Machine-learning estimates, not calculations

Task: estimate the ML-DFT-HSE06 result for C on B's site next to interstitial Li in h-BN (P63/mmc) (remark: shallow levels aren't counted).
Answer: (0/-) level relative to the valence band maximum 5.23 eV

Q: What does surrogate DFT-HSE06 give for an O vacancy next to an interstitial K atom in hexagonal lanthanum sesquioxide?
A: The E_b (Fermi energy at the conduction band edge, positive means attraction) is 0.68 eV.

Task: estimate the surrogate DFT-HSE06 result for a Ge-on-In substitution next to a Zr-on-Ga substitution in indium gallium zinc oxide (InGaZnO₄) (P2/m) (ordered alloy).
Answer: E_b (Ge_In (q = +1) + Zr_Ga (q = +1) ⇌ (Ge_In–Zr_Ga) (q = +2), positive means attraction) -0.18 eV

Task: estimate the ML-predicted DFT-HSE06 result for Se diffusing interstitially in monoclinic hafnium(IV) oxide (2+ charge state).
Answer: migration barrier 2.78 eV

Task: estimate the ML-estimated DFT-HSE06 result for a Cd-on-Ga substitution next to an interstitial Ni atom in wurtzite gallium mononitride.
Answer: E_b (Cd_Ga (q = -1) + Niᵢ (q = +1) ⇌ (Cd_Ga–Niᵢ) (q = 0), positive means attraction) 0.85 eV

Q: What does ML-estimated DFT-HSE06 give for an Al-on-O antisite defect next to a Be-on-Al substitution in α-aluminum(III) oxide (R-3c)?
A: The E_b (Al_O (q = +1) + Be_Al (q = -1) ⇌ (Al_O–Be_Al) (q = 0), positive means attraction) is 1.73 eV.

Task: estimate the ML-estimated DFT-r2SCAN result for Ta migration by the interstitial mechanism in GaP (F-43m) (zinc-blende, charge +2).
Answer: migration barrier 1.78 eV

Task: estimate the ML-predicted DFT-HSE06 result for O-vacancy-assisted migration of O-site F in rutile titanium(IV) oxide (3+ charge state).
Answer: migration barrier 0.86 eV

Q: What does estimated DFT-HSE06 give for N on O's site next to Zn on Ge's site in alpha-quartz GeO2 (P3121) (remark: shallow levels aren't counted)?
A: The (-/2-) level relative to the valence band maximum is 3.72 eV.

Task: estimate the surrogate DFT-HSE06 result for an interstitial Cu atom next to an interstitial Cu atom in 2H-moly disulfide (P6₃/mmc).
Answer: E_b (Cuᵢ (q = +1) + Cuᵢ (q = +1) ⇌ (Cuᵢ–Cuᵢ) (q = +2), positive means attraction) -0.2 eV

Task: estimate the ML-estimated DFT-HSE06 result for La on Zr's site next to interstitial Co in monoclinic ZrO2 (P21/c).
Answer: E_b (La_Zr (q = -1) + Coᵢ (q = 0) ⇌ (La_Zr–Coᵢ) (q = -1), positive means attraction) 0.31 eV

Q: What does ML-predicted DFT-HSE06 give for As on Si's site next to interstitial Na in α-quartz SiO2 (P3221) (remark: shallow levels aren't counted)?
A: The (+/0) level relative to the valence band maximum is 3 eV.

Q: What does ML-DFT-HSE06 give for a Mg-on-Zn substitution next to an interstitial H atom in zinc telluride (ZnTe) (F-43m) (remark: shallow levels aren't counted)?
A: The (+/-) level relative to the valence band maximum is 1.15 eV.

Q: What does surrogate DFT-HSE06 give for a Sb-on-Si substitution next to an interstitial N atom in 4H-carborundum (P6₃mc)?
A: The E_b (Fermi energy at the valence band edge, positive means attraction) is -0.87 eV.

Q: What does surrogate DFT-HSE06 give for a substitutional P dopant next to a native Si interstitial in c-elemental silicon?
A: The E_b (Fermi energy at the valence band edge, positive means attraction) is -0.72 eV.

Task: estimate the ML-estimated DFT-HSE06 result for Y on In's site next to Y on In's site in bixbyite In2O3 (Ia-3).
Answer: E_b (Fermi energy at the conduction band edge, positive means attraction) -0.02 eV